1. (112)-oriented RaAg2BiSb surface in P4/nmm, tetragonal: ML-r2SCAN+rVV10 work function 3.83 eV
2. (101)-oriented MgMn4Ga8 surface in I4/mmm, tetragonal: ML-r²SCAN work function 4.24 eV
3. Ca2Ga4Ge3Si in P-4m2, (112) surface: ML-r²SCAN work function 3.96 eV
4. (100)-oriented Hf6Ge2Mo2N11 surface in Immm, orthorhombic: ML-r²SCAN work function 3.87 eV